Predictions of a model fitted to DFT for materials that may not exist (not simulated directly):

Crystal & Functional & Remark & Young's modulus of elasticity [GPa] \\
\hline
a-Y0.58Bi0.31Ti0.11O1.55 & ML-r²SCAN+rVV10 & a learned potential made the glass & 83 \\
a-Ba0.57C0.43 (density 2.563 g/cm³) & ML-r²SCAN+rVV10 & a learned potential made the glass & 39.6 \\